Learned estimates of DFT results for known or invented materials (not first-principles results)

Calculations on Pt(001) deposited on scheelite-type HfGeO4(112) with ML-r²SCAN+rVV10 (remark: this method failed a lab check) yield an ideal work of separation (W_sep) of 1.71 J m-2. Calculations on the Pt(Cr) alloy at 600 K with ML-r2SCAN meta-GGA yield an intergranular segregation free energy of 0.07 eV. Calculations on migration of the copper vacancy in Cu2AgInSe2S2 (space group C2) (ion charge: 1, path: the easiest) with ML-r²SCAN on a learned potential's paths yield a diffusion barrier of 0.64 eV. Calculations on intermetallic Th2Rh2Sn (space group P4/mbm) with ML-r²SCAN+rVV10 yield a shear modulus G of 38.7 GPa.